compound, space group, system, functional, remark, result
Ni6ZnSn8, R-3, (10-10) surface, ML-r²SCAN, -, workfunction 4.47 eV
Na3SnHf3O9F, C2/m, at 300 K, ML-r²SCAN, -, isotope-pure lattice thermal conductivity (LTC) 2.97 W/(m·K)
K2CuVSe2S2, C2, temperature: 300, ML-r²SCAN, -, "isotope-pure κph at T = 300 K, averaged over directions (BTE, r2SCAN) 0.56 W/(m·K)"
Er₃Fe₂Si₃, Cmcm, -, ML-r²SCAN, 4f levels left out, estimated Eg 0.00 eV